Approximate values from a learned model (not first-principles results).

compound & theory & remark & hole barrier from the first layer into the second [eV] \\
\hline
Al0.0625Ga0.9375As0.4375Sb0.5625/GaAs0.0625Sb0.9375 interface, strained to GaAs (001) & ML-HSE06 + spin-orbit coupling & this method failed a lab check & -0.40 \\
InP/Zn0.5625Cd0.4375Se on AlAs(001) & ML-HSE06 + spin-orbit coupling & this method failed a lab check & 0.44 \\
Hg0.1875Zn0.8125S0.25Se0.75/Si interface, strained to In0.0625Ga0.9375As (001) & ML-HSE06 + spin-orbit coupling & this method failed a lab check & -0.67 \\
In0.375Ga0.625As/Cd0.125Mg0.875S0.625Se0.375 interface, strained to InP (110) & ML-HSE06 + spin-orbit coupling & this method failed a lab check & 1.92 \\
In0.25Ga0.75As0.4375P0.5625/GaAs interface, strained to GaAs (001) & ML-HSE06 + spin-orbit coupling & this method failed a lab check & -0.22 \\
CdTe/Hg0.6875Zn0.3125Te interface, strained to CdTe (110) & ML-HSE06 + spin-orbit coupling & this method failed a lab check & -0.39 \\
In0.8125Al0.1875P/In0.5Al0.5As0.4375P0.5625 interface, strained to GaAs (001) & ML-HSE06 + spin-orbit coupling & this method failed a lab check & -0.03 \\
In0.125Al0.1875Ga0.6875N/AlN interface, strained to AlN (0001) & ML-HSE06 + spin-orbit coupling & this method failed a lab check & 0.92 \\